Neural-network predictions for known or invented materials:

ML-r²SCAN gives Pt5Ni2Co [I4/mmm] a free-carrier plasma frequency of 5.45 eV.
ML-r²SCAN gives a neutral missing S atom (v_{S}) in Y3TaS4 [Pm-3m] (S-rich) a defect formation energy of 3.90 eV.
ML-HSE predicts that RbSr2Nb3O10 [P4/mbm] has an estimated energy gap of 2.97 eV.
ML-r²SCAN predicts that Ti4ZnAu3 [C2/m] has an estimated energy gap of 0.00 eV.
ML-r2SCAN+rVV10 with HSE06 band edges gives Ti2AlC(0001) (P63/mmc) on MgAl2O4(100) (Fd-3m) (remark: this method failed a lab check) an n-type Schottky barrier of 2.39 eV.
an ML model of a dielectric-dependent hybrid+SOC gives the SrGeO3/K0.5Ag0.5SbO3 interface (substrate: SrZr0.5Hf0.5O3(001)) (remark: this method failed a lab check) a valence band step from K0.5Ag0.5SbO3 to SrGeO3 of -0.10 eV.
an ML model of a dielectric-dependent hybrid+SOC gives La0.5Bi0.5Al0.25Sc0.75O3/K0.5Ag0.5NbO3 on Ba0.5Pb0.5SnO3(001) (remark: this method failed a lab check) a valence band step from K0.5Ag0.5NbO3 to La0.5Bi0.5Al0.25Sc0.75O3 of 0.23 eV.
ML-r²SCAN predicts that a (113)-oriented BaMg4Si3 surface [P4/mmm] has an E_vac − E_F of 3.55 eV.
ML-r2SCAN+rVV10 gives the As(01-12)/single-layer MoSi2N4 contact an ideal work of separation (unrelaxed) of 0.32 J/m^2.
ML-r2SCAN with HSE06's shift predicts that amorphous (Si0.51Ti0.33Te0.16)O2 (remark: a learned potential made the glass; this method failed a lab check) has an estimated E_g (Tauc) of 4.22 eV.
ML-HSE predicts that a missing Ag atom (v_{Ag}) in AgHg2BS4 [I-4] (remark: further charges may be stable) has a (0/−1) CTL above the VBM of 0.05 eV.
ML-r²SCAN predicts that Nb5Fe3 [P63/mcm] has a mean linear CTE at 300 K of 7.2 ppm/°C.